Estimated by a model fitted to DFT

{"compound": "Fm-3m HfN(100) on Cmcm CaSO4(010)", "method": "ML-r2SCAN+rVV10", "remark": "this method failed a lab check: work of separation", "work of separation [J/m²]": 1.2}
{"compound": "cubic TlBr(110)/orthorhombic SiS2(100) interface", "method": "ML-r2SCAN+rVV10", "work of separation [J/m²]": 0.2}